Calculated results with some random noise added

β-Ga2O3, substitutional F on the O sublattice paired with S replacing an O atom
functional: approximate HSE06
binding energy when E_F lies at the conduction band's bottom: -0.09 eV

4H-SiC, Cl_C-Ti_Si pair
functional: approximate HSE06
binding energy (positive if they attract) (Cl_C(-1) + Ti_Si(0) → Cl_C–Ti_Si(-1)): 0.53 eV

wurtzite AlN, Ga on Al's site next to Sc on Al's site
functional: approximate HSE06
complex binding energy with E_F at the valence band's top: -0.16 eV

α-Al2O3, C_Al-Ca_Al complex
functional: approximate HSE06
remark: the host may rearrange around C_Al–Ca_Al(+2)
binding energy of the pair in charge state +2: 0.85 eV

baddeleyite-type HfO2, H interstitial directly beside Si occupying one Hf site
functional: approximate HSE06
fixed-charge binding energy for Si_Hf(0) + H_i(+1) → Si_Hf–H_i(+1): 0.72 eV

monoclinic ZrO2 in P21/c, 1NN complex of Al occupying one Zr site with C occupying one O site
functional: approximate HSE06
energy released by the reaction Al_Zr(-1) + C_O(+2) → Al_Zr–C_O(+1): 1.91 eV

wurtzite GaN, H_i interstitial beside phosphorus substituting for nitrogen
functional: approximate HSE06
binding energy (Fermi level at the conduction band's bottom): 0.18 eV

zinc-blende GaAs, Cu at a Ga site paired with Zn on the Ga site
functional: approximate HSE06
binding energy (positive if they attract) (Cu_Ga(-2) + Zn_Ga(-1) → Cu_Ga–Zn_Ga(-3)): -0.53 eV

HfZrO4 in Pc, N at an O site paired with W on the Hf site, an ordered alloy
functional: approximate HSE06
remark: a level of N_O–W_Hf may be missing
reaction energy gain for N_O(-1) + W_Hf(0) → N_O–W_Hf(-1): 0.12 eV

silicon, one Sb atom in place of a host Si atom and a single Au atom replacing Si on neighbouring sites
functional: approximate HSE06
binding energy (attraction positive) for Au_Si(0) + Sb_Si(+1) → Au_Si–Sb_Si(+1): 0.4 eV